Machine-learning estimates for materials that may not exist (not calculations):

[ML-r2SCAN+rVV10 with HSE06 band edges] I41/amd TiO2(101) on Cmcm Sr3Sn2O7(100): barrier height for holes going from TiO2 to Sr3Sn2O7 = -0.57 eV
[ML-r2SCAN+rVV10 with HSE06 band edges] P63/mmc Li3P(10-11) on P3221 SiO2(10-11), fit 2: barrier height for holes going from Li3P to SiO2 = 4.68 eV
[ML-r2SCAN+rVV10 with HSE06 band edges] I41/a CaWO4(001) on Pnnm FeSe2(101): barrier height for holes going from CaWO4 to FeSe2 = -3.42 eV
[ML-r2SCAN+rVV10 with HSE06 band edges] cubic AgCl(100) on an orthorhombic AlGaN2(100) [wurtzite (11-20)] substrate: barrier height for holes going from AgCl to AlGaN2 = -0.42 eV
[ML-r2SCAN+rVV10 with HSE06 band edges] orthorhombic ScAlN2(010) [wurtzite (10-10)] on a trigonal MgAl2C2(10-11) substrate, lattice match 3: barrier height for holes going from ScAlN2 to MgAl2C2 = -1.82 eV
[ML-r2SCAN+rVV10 with HSE06 band edges] hexagonal Si3N4(10-10) on a tetragonal BaCu2O2(100) substrate: barrier height for holes going from Si3N4 to BaCu2O2 = -0.78 eV
[ML-r2SCAN+rVV10 with HSE06 band edges] rhombohedral CaCO3(10-14) on a tetragonal ZnSnAs2(100) substrate: barrier height for holes going from CaCO3 to ZnSnAs2 = -3.35 eV
[ML-r2SCAN+rVV10 with HSE06 band edges] trigonal MgBr2(0001) on a CaFe2O4-type SrY2O4(100) substrate: barrier height for holes going from MgBr2 to SrY2O4 = -3.10 eV
[ML-r2SCAN+rVV10 with HSE06 band edges] cubic RbH(100) on a cubic SrO(100) substrate, lattice match 2: barrier height for holes going from RbH to SrO = 0.25 eV
[ML-r2SCAN+rVV10 with HSE06 band edges] cubic KBr(100) on a rhombohedral RbPrSe2(0001) substrate (remark: 4f levels left out): barrier height for holes going from KBr to RbPrSe2 = -3.28 eV
[ML-r2SCAN+rVV10 with HSE06 band edges] cubic SrF2(110) on an orthorhombic ZnGeN2(010) substrate: barrier height for holes going from SrF2 to ZnGeN2 = -3.77 eV
[ML-r2SCAN+rVV10 with HSE06 band edges] F-43m SiC(110) on Fm-3m PbS(100): barrier height for holes going from SiC to PbS = -1.09 eV
[ML-r2SCAN+rVV10 with HSE06 band edges] cubic BP(111)B on a cubic AlAs(111)A substrate, lattice match 2: barrier height for holes going from BP to AlAs = 0.62 eV
[ML-r2SCAN+rVV10 with HSE06 band edges] cubic CaO(100) on an orthorhombic CsO(011) substrate: barrier height for holes going from CaO to CsO = -2.49 eV
[ML-r2SCAN+rVV10 with HSE06 band edges] cubic Tl2PtCl6(100) on a cubic HfO2(110) substrate: barrier height for holes going from Tl2PtCl6 to HfO2 = -0.30 eV
[ML-r2SCAN+rVV10 with HSE06 band edges] orthorhombic P(010) on an orthorhombic GeSe(001) substrate: barrier height for holes going from P to GeSe = 0.32 eV
[ML-r2SCAN+rVV10 with HSE06 band edges] Fm-3m CaF2(111) on I4/mmm SrO2(001): barrier height for holes going from CaF2 to SrO2 = -3.59 eV
[ML-r2SCAN+rVV10 with HSE06 band edges] F-43m GaP(110) on I-42d AgAlTe2(110): barrier height for holes going from GaP to AgAlTe2 = -0.06 eV
[ML-r2SCAN+rVV10 with HSE06 band edges] tetragonal HgI2(001) on a monoclinic ScNbO4(110) substrate: barrier height for holes going from HgI2 to ScNbO4 = 1.67 eV
[ML-r2SCAN+rVV10 with HSE06 band edges] P63mc ZnO(11-20) on I41/amd TbAsO4(100) (remark: 4f levels left out): barrier height for holes going from ZnO to TbAsO4 = 1.53 eV
[ML-r2SCAN+rVV10 with HSE06 band edges] rhombohedral MoS2(0001) on an orthorhombic AlInN2(010) [wurtzite (10-10)] substrate: barrier height for holes going from MoS2 to AlInN2 = 0.25 eV
[ML-r2SCAN+rVV10 with HSE06 band edges] Cmce BaB2Se6(001) on P-3m1 BaMg2Bi2(0001): barrier height for holes going from BaB2Se6 to BaMg2Bi2 = -2.21 eV
[ML-r2SCAN+rVV10 with HSE06 band edges] P-AuBr(001) on a tetragonal SnO2(100) substrate: barrier height for holes going from AuBr to SnO2 = 2.91 eV
[ML-r2SCAN+rVV10 with HSE06 band edges] cubic ZrO2(111) on a rhombohedral RbErS2(0001) substrate (remark: 4f levels left out): barrier height for holes going from ZrO2 to RbErS2 = -4.42 eV